Estimates from a network trained on simulations for materials that may not exist

Calculations on Mg₂O₆TaV in P2₁/m, no. 11 (at 300 K) with ML-r2SCAN+U yield a coherences' conductivity κC as a percentage of total lattice thermal conductivity of 10.
With ML-r2SCAN+U, we obtain for AlCo₂InO₆ in P2₁/c, no. 14 (at 300 K) a coherences' conductivity κC as a percentage of total lattice thermal conductivity of 3.
Calculations on CaGdAlO4 in I4mm (at 300 K) with ML-r²SCAN yield a coherences' conductivity κC as a percentage of total lattice thermal conductivity of 8.
Calculations on As₃Sr₃Y in P2₁3, no. 198 (at 300 K) with ML-r2SCAN+rVV10 yield a coherences' conductivity κC as a percentage of total lattice thermal conductivity of 15.
Calculations on As₂CoCuO₇ in P1, no. 1 (at 300 K) with ML-r2SCAN+U yield a coherences' conductivity κC as a percentage of total lattice thermal conductivity of 17.
With ML-r²SCAN, we obtain for Ca₃O₁₄Sn₅Zn in P321, no. 150 (at 300 K) a coherences' conductivity κC as a percentage of total lattice thermal conductivity of 35.
Calculations on Rb2KU2O7 in I-42m (at 300 K) with ML-r²SCAN yield a coherences' conductivity κC as a percentage of total lattice thermal conductivity of 11.
Calculations on Gd4Hf3O12 in P-1 (at 300 K) with ML-r²SCAN yield a coherences' conductivity κC as a percentage of total lattice thermal conductivity of 8.
With ML-r2SCAN+U, we obtain for FOSn in C2/m, no. 12 (at 300 K) a coherences' conductivity κC as a percentage of total lattice thermal conductivity of 4.
With ML-r2SCAN+rVV10, we obtain for I₂Sr in Pbca, no. 61 (at 300 K) a coherences' conductivity κC as a percentage of total lattice thermal conductivity of 22.
Calculations on Br2Te5 in I4/m (at 300 K) with ML-r2SCAN+rVV10 yield a coherences' conductivity κC as a percentage of total lattice thermal conductivity of 14.
Calculations on As₄KN₇ in Pnma, no. 62 (at 300 K) with ML-r²SCAN yield a coherences' conductivity κC as a percentage of total lattice thermal conductivity of 14.
Calculations on O₈Pd₃Sr₂ in R32, no. 155 (at 300 K) with ML-r²SCAN yield a coherences' conductivity κC as a percentage of total lattice thermal conductivity of 3.
Calculations on As₉Ba₂HgNaTe₄ in Pnma, no. 62 (at 300 K) with ML-r2SCAN+rVV10 yield a coherences' conductivity κC as a percentage of total lattice thermal conductivity of 22.
With ML-r2SCAN+U, we obtain for Na₂O₉SrV₃ in Pbcn, no. 60 (at 300 K) a coherences' conductivity κC as a percentage of total lattice thermal conductivity of 36.
Calculations on Sr2Cu(PO4)2 in C2/m (at 300 K) with ML-r²SCAN yield a coherences' conductivity κC as a percentage of total lattice thermal conductivity of 9.
Calculations on OS₃Zr₂ in P2₁/m, no. 11 (at 300 K) with ML-r²SCAN yield a coherences' conductivity κC as a percentage of total lattice thermal conductivity of 3.
With ML-r²SCAN, we obtain for C₁₂H₂₅NO₁₃ in P1, no. 1 (at 300 K) a coherences' conductivity κC as a percentage of total lattice thermal conductivity of 33.
Calculations on MgVP2O6N in C2 (at 300 K) with ML-r2SCAN+U yield a coherences' conductivity κC as a percentage of total lattice thermal conductivity of 6.
With ML-r²SCAN, we obtain for F₁₀MoNa₃O₄RhZn₃ in P2₁/c, no. 14 (at 300 K) a coherences' conductivity κC as a percentage of total lattice thermal conductivity of 32.
Calculations on ZnV3O7 in P-1 (at 300 K) with ML-r2SCAN+U yield a coherences' conductivity κC as a percentage of total lattice thermal conductivity of 30.
With ML-r²SCAN, we obtain for C₉H₁₃NOS₂ in P2₁/m, no. 11 (at 300 K) a coherences' conductivity κC as a percentage of total lattice thermal conductivity of 24.
With ML-r2SCAN+U, we obtain for HfInO₈P₂ in C2/m, no. 12 (at 300 K) a coherences' conductivity κC as a percentage of total lattice thermal conductivity of 16.
With ML-r2SCAN+U, we obtain for BiFe₇O₄₅Pt₇Ti₁₅ in I4mm, no. 107 (at 300 K) a coherences' conductivity κC as a percentage of total lattice thermal conductivity of 16.
Calculations on ScPrO3 in C2/c (at 300 K) with ML-r²SCAN yield a coherences' conductivity κC as a percentage of total lattice thermal conductivity of 16.
With ML-r2SCAN+U, we obtain for FeO₄Sb in Cmmm, no. 65 (at 300 K) a coherences' conductivity κC as a percentage of total lattice thermal conductivity of 1.
With ML-r2SCAN+U, we obtain for Ba2Mg2ClBr7 in P21/m (at 300 K) a coherences' conductivity κC as a percentage of total lattice thermal conductivity of 41.
With ML-r2SCAN+rVV10, we obtain for AsBSe₄ in I-4, no. 82 (at 300 K) a coherences' conductivity κC as a percentage of total lattice thermal conductivity of 1.
With ML-r²SCAN, we obtain for Tb2Ni(CO4)2(WO3)2 in P-1 (at 300 K) a coherences' conductivity κC as a percentage of total lattice thermal conductivity of 13.
Calculations on Ca2Ti4P2O9F8 in C2/m (at 300 K) with ML-r²SCAN yield a coherences' conductivity κC as a percentage of total lattice thermal conductivity of 27.
Calculations on GaLu₃O₆ in R-3, no. 148 (at 300 K) with ML-r²SCAN yield a coherences' conductivity κC as a percentage of total lattice thermal conductivity of 4.
Calculations on CsBaPS4 in Pnma (at 300 K) with ML-r2SCAN+rVV10 yield a coherences' conductivity κC as a percentage of total lattice thermal conductivity of 22.